Surrogate-model predictions

When a pair made of scandium replacing hafnium and tantalum replacing hafnium in monoclinic HfO$_{2}$ (P2$_{1}$/c) is calculated with estimated HSE (remark: shallow levels aren't counted), the ε(0/1−) − E$_{v}$ is 4.79 eV.
When a pair made of copper replacing aluminum and zinc replacing aluminum in α-Al$_{2}$O$_{3}$ (R$\bar{3}$c) is calculated with estimated HSE (remark: shallow levels aren't counted), the ε(0/1−) − E$_{v}$ is 1.17 eV.
When a pair made of chlorine at an interstitial site and hydrogen at an interstitial site in wurtzite GaN (P6$_{3}$mc) is calculated with ML-HSE, the association energy (isolated defects minus complex) for neutral defects is 2.08 eV.
We ran ML-estimated HSE on a pair made of niobium replacing zirconium and sulfur replacing oxygen in baddeleyite (O$_{2}$Zr) (remark: shallow levels aren't counted) and found that its ε(0/1−) − E$_{v}$ is 4.28 eV.
When a pair made of boron replacing silicon and calcium replacing silicon in beta-N$_{4}$Si$_{3}$ (P6$_{3}$/m) is calculated with ML-HSE, the association energy (isolated defects minus complex) for $\mathrm{B_{Si}}^{0}$ + $\mathrm{Ca_{Si}}^{1+}$ → ($\mathrm{B_{Si}}$-$\mathrm{Ca_{Si}}$)$^{1+}$ is 1.48 eV.
We ran ML-estimated HSE on a pair made of arsenic replacing silicon and chromium at an interstitial site in 4H-CSi (P6$_{3}$mc) and found that its association energy (isolated defects minus complex) for neutral defects is 0.9 eV.
When a pair made of a substitutional boron impurity and beryllium at an interstitial site in C (Fd$\bar{3}$m) is calculated with ML-predicted HSE (remark: shallow levels aren't counted), the ε(0/1−) − E$_{v}$ is 4.83 eV.
When a pair made of cobalt at an interstitial site and fluorine at an interstitial site in c-Si is calculated with estimated HSE (remark: shallow levels aren't counted), the ε(2+/0) − E$_{v}$ is 0.26 eV.